Estimated by a model fitted to DFT

compound, functional, remark, result
P4/nmm LaCuOSe (101) covered by Fm3̄m NdS (100), ML-r²SCAN+rVV10, this method failed a lab check: work of separation, work of separation per unit area 1.09 J/m^2
Pm-3m SrHg(110) on Fm-3m CdF2(110), ML-r²SCAN+rVV10, this method failed a lab check: work of separation, work of separation per unit area 2.01 J/m^2
HfGeO₄ (001) (scheelite type)/Mg (0001) interface, ML-r²SCAN+rVV10, this method failed a lab check: a work of adhesion's change between two substrates, interface separation energy 1.34 J/m^2
P4/mmm Sr₂Nb₅O₉ (001) covered by I4/mmm SrGa₄ (112), ML-r²SCAN+rVV10, -, work of separation per unit area 0.87 J/m^2
R-3m CaGa2As2(10-14) on Pnma TlAgTe(100), ML-r²SCAN+rVV10, -, work of separation per unit area 0.64 J/m^2
C2/m Nb₆C₅ (111̄) covered by Immm Ti₃B₄ (001), ML-r²SCAN+rVV10, -, work of separation per unit area 3.76 J/m^2
HfN (110) (rock salt type)/Ir (111) interface, ML-r²SCAN+rVV10, "this method has passed no lab check, and failed one on pairs that react", interface separation energy 4.26 J/m^2
Fd-3m HfW2(100) on Pm-3m PrMg(100), ML-r²SCAN+rVV10, -, work of separation per unit area 3.54 J/m^2
P6₃/mcm Zr₅Al₃C (101̄0) covered by P6₃/mmc Tb (101̄1), ML-r²SCAN+rVV10, -, work of separation per unit area 2.55 J/m^2
P4/mmm CoPt(101) on Cmcm ZrTe5(010), ML-r²SCAN+rVV10, -, work of separation per unit area 0.94 J/m^2
P3̄1m CdAs₂O₆ (101̄2) covered by P4₂/mnm MgSb₂O₆ (100), ML-r²SCAN+rVV10, -, work of separation per unit area 1.1 J/m^2
P63/mmc Co(0001) on C2/c SnNb2O6(001), ML-r²SCAN+rVV10, this method failed a lab check: work of separation, work of separation per unit area 1.54 J/m^2
Fm3̄m HfO₂ (111) covered by R3̄m RbDyS₂ (0001), ML-r²SCAN+rVV10, -, work of separation per unit area 0.22 J/m^2
Fm3̄m CaO (100) covered by Cmcm InI (010), ML-r²SCAN+rVV10, -, work of separation per unit area 0.43 J/m^2
P3̄m1 Ge₂Sb₂Te₅ (0001) covered by Pm3̄n Nb₃Au (111), ML-r²SCAN+rVV10, this method failed a lab check: work of separation, work of separation per unit area 2.64 J/m^2
Cmce BaB2Se6(001) on I-42d CuAlSe2(110), ML-r²SCAN+rVV10, -, work of separation per unit area 0.26 J/m^2
Pm3̄m YbIn (100) covered by R3̄c Zr₃O (101̄1), ML-r²SCAN+rVV10, -, work of separation per unit area 2.59 J/m^2
R3̄m Sr₂NI (0001) covered by Cmcm YGe (010), ML-r²SCAN+rVV10, this method failed a lab check: work of separation, work of separation per unit area 0.43 J/m^2
Pmn21 WTe2(001) on Fm-3m LaSe(100), ML-r²SCAN+rVV10, -, work of separation per unit area 0.98 J/m^2
Fm-3m HfB12(111) on P63mc MgTe(10-10), ML-r²SCAN+rVV10, this method failed a lab check: work of separation, work of separation per unit area 0.98 J/m^2
I4/mmm Tb₂O₂Te (102) covered by Amm2 SrNb₆O₁₆ (010), ML-r²SCAN+rVV10, -, work of separation per unit area 1.72 J/m^2
C2/m AlNbO4(001) on P4/nmm LaOBr(001), ML-r²SCAN+rVV10, -, work of separation per unit area 0.26 J/m^2
R3̄m Sr₃V₂O₈ (0001) covered by R3̄c InF₃ (011̄2), ML-r²SCAN+rVV10, -, work of separation per unit area 0.74 J/m^2
Pm-3m CsPbCl3(110) on P63mc ZnO(11-20), ML-r²SCAN+rVV10, -, work of separation per unit area 0.6 J/m^2